{"compound": "Sr4In2NiP4Au2", "space_group": "P4/mmm", "method": "ML-r²SCAN", "imaginary part of the interband dielectric function at 1 eV": 9.9}
{"compound": "ZnRh5Ca2Si2", "space_group": "P4/mbm", "method": "ML-r²SCAN", "imaginary part of the interband dielectric function at 1 eV": 31.2}
{"compound": "Ga3PdSn4", "space_group": "P2/m", "method": "ML-r²SCAN", "imaginary part of the interband dielectric function at 1 eV": 71}
{"compound": "Sc6AsP3S2", "space_group": "P2/c", "method": "ML-r2SCAN+rVV10", "imaginary part of the interband dielectric function at 1 eV": 1.67}
{"compound": "Hg2Cd2ScCa", "space_group": "R-3m", "method": "ML-r²SCAN", "imaginary part of the interband dielectric function at 1 eV": 23.3}
{"compound": "Au3Ir2Mg3", "space_group": "P-62m", "method": "ML-r²SCAN", "imaginary part of the interband dielectric function at 1 eV": 36.6}
{"compound": "NiPd5Sc4", "space_group": "P4/mmm", "method": "ML-r²SCAN", "imaginary part of the interband dielectric function at 1 eV": 23.4}
{"compound": "ZnPd4Ca2Si3", "space_group": "P-4m2", "method": "ML-r²SCAN", "imaginary part of the interband dielectric function at 1 eV": 31.5}
{"compound": "Au7Ru8ZnMg8", "space_group": "Pbam", "method": "ML-r²SCAN", "imaginary part of the interband dielectric function at 1 eV": 36.9}
{"compound": "RuIn6VY12", "space_group": "P2/m", "method": "ML-r²SCAN", "imaginary part of the interband dielectric function at 1 eV": 33.8}
{"compound": "InRh4P3", "space_group": "Pm", "method": "ML-r²SCAN", "imaginary part of the interband dielectric function at 1 eV": 19.1}
{"compound": "BaZr2TiN", "space_group": "Pma2", "method": "ML-r²SCAN", "imaginary part of the interband dielectric function at 1 eV": 27.2}
{"compound": "CuNiTa4", "space_group": "P4/mcc", "method": "ML-r²SCAN", "imaginary part of the interband dielectric function at 1 eV": 46.9}
{"compound": "Pd15Ni3Fe3Ga12Sc7", "space_group": "F-43m", "method": "ML-r²SCAN", "imaginary part of the interband dielectric function at 1 eV": 36.4}
{"compound": "MnRh6Zn5", "space_group": "Cmmm", "method": "ML-r²SCAN", "imaginary part of the interband dielectric function at 1 eV": 31.1}
{"compound": "Zn2YGe2", "space_group": "P4/nmm", "method": "ML-r²SCAN", "imaginary part of the interband dielectric function at 1 eV": 28.5}